Surrogate-model predictions

{"formula": "I4/mmm Bi2O2Se(112) on R-3 ZnSnF6(01-12)", "xc": "estimated r²SCAN+rVV10", "work per unit area to separate the interface into two free surfaces [J/m²]": 0.4}
{"formula": "trigonal ZrTe2(0001) on top of orthorhombic CsCuO(100)", "xc": "estimated r²SCAN+rVV10", "remark": "this method failed a lab check: work of separation", "work per unit area to separate the interface into two free surfaces [J/m²]": 0.5}
{"formula": "hexagonal Cd(10-10) on top of trigonal CaCd2As2(0001)", "xc": "estimated r²SCAN+rVV10", "remark": "this method failed a lab check: work of separation", "work per unit area to separate the interface into two free surfaces [J/m²]": 0.8}
{"formula": "hexagonal FeSn(0001) on top of hexagonal ZrB2(11-20)", "xc": "estimated r²SCAN+rVV10", "work per unit area to separate the interface into two free surfaces [J/m²]": 4}
{"formula": "1T'-MoTe2(001) on top of tetragonal NbTe4(111)", "xc": "estimated r²SCAN+rVV10", "work per unit area to separate the interface into two free surfaces [J/m²]": 0.2}
{"formula": "tetragonal NbAs(001) on top of hexagonal MoSe2(0001)", "xc": "estimated r²SCAN+rVV10", "remark": "this method failed a lab check: work of separation", "work per unit area to separate the interface into two free surfaces [J/m²]": 1.8}
{"formula": "α-Ti3SiC2(0001) on top of cubic FeCo(110)", "xc": "estimated r²SCAN+rVV10", "work per unit area to separate the interface into two free surfaces [J/m²]": 4.8}
{"formula": "Fm-3m LuS(100) on Cmcm CaAg(001)", "xc": "estimated r²SCAN+rVV10", "work per unit area to separate the interface into two free surfaces [J/m²]": 1.1}
{"formula": "Pm-3n V3Sn(100) on P42/mnm TaO2(100)", "xc": "estimated r²SCAN+rVV10", "work per unit area to separate the interface into two free surfaces [J/m²]": 2.6}
{"formula": "Pm-3m LaSn3(111) on P63/mmc Zr2InN(0001)", "xc": "estimated r²SCAN+rVV10", "work per unit area to separate the interface into two free surfaces [J/m²]": 3.3}
{"formula": "bcc Ta(110) on top of half-Heusler LiZnN(110)", "xc": "estimated r²SCAN+rVV10", "remark": "this method failed a lab check: work of separation", "work per unit area to separate the interface into two free surfaces [J/m²]": 3.5}
{"formula": "hexagonal Sr(10-10) on top of cubic Ir(110)", "xc": "estimated r²SCAN+rVV10", "work per unit area to separate the interface into two free surfaces [J/m²]": 3.5}